Surrogate-model predictions

monoclinic HfO2, nitrogen substituting for oxygen adjacent to beryllium substituting for hafnium (N_O–Be_Hf) by surrogate DFT-HSE06 -> E_bind (> 0 is attractive) for Be_Hf^{•} + N_O^{••••} → (Be_Hf-N_O)^{•••••} 3.62 eV
monoclinic Ga2O3, interstitial lithium atom adjacent to molybdenum substituting for gallium (Li_i–Mo_Ga) by ML-DFT-HSE06 -> E_bind (> 0 is attractive) for Mo_Ga^{••} + Li_i^{•} → (Mo_Ga-Li_i)^{•••} -0.71 eV
4H-SiC (P63mc, #186), vanadium substituting for silicon adjacent to aluminum substituting for carbon by ML-DFT-HSE06 -> E_bind (> 0 is attractive) for Al_C^{×} + vanadium_Si^{×} → (Al_C-vanadium_Si)^{×} 1.46 eV
α-quartz SiO2 (P3221, #154), copper substituting for silicon adjacent to aluminum substituting for silicon (Cu_Si–Al_Si) by surrogate DFT-HSE06 -> E_bind (> 0 is attractive) for Al_Si′ + Cu_Si^{×} → (Al_Si-Cu_Si)′ 0.85 eV
wurtzite AlN, interstitial chromium atom adjacent to carbon substituting for nitrogen (Cr_i–C_N) by ML-estimated DFT-HSE06 -> E_bind (> 0 is attractive) for C_N′ + Cr_i^{••} → (C_N-Cr_i)^{•} 2.36 eV
α-Al2O3, sodium substituting for aluminum adjacent to potassium substituting for aluminum (Na_Al–K_Al) by ML-predicted DFT-HSE06 -> E_bind (> 0 is attractive) for K_Al^{•} + Na_Al^{×} → (K_Al-Na_Al)^{•} 2.27 eV
zincblende GaAs (F-43m, #216), strontium substituting for gallium adjacent to arsenic on the gallium site (Sr_Ga–As_Ga) by surrogate DFT-HSE06 -> E_bind (> 0 is attractive) for As_Ga^{×} + Sr_Ga′ → (As_Ga-Sr_Ga)′ 0.28 eV
rutile GeO2, lutetium substituting for germanium adjacent to lutetium substituting for germanium (Lu_Ge–Lu_Ge) by ML-predicted DFT-HSE06 -> E_bind (> 0 is attractive) for Lu_Ge^{×} + Lu_Ge^{×} → (Lu_Ge-Lu_Ge)^{×} 0.68 eV
2H-MoS2 (P63/mmc, #194), interstitial lithium atom adjacent to lanthanum substituting for molybdenum (Li_i–La_Mo) by estimated DFT-HSE06 -> E_bind (> 0 is attractive) for Fermi level at the valence band maximum 0.24 eV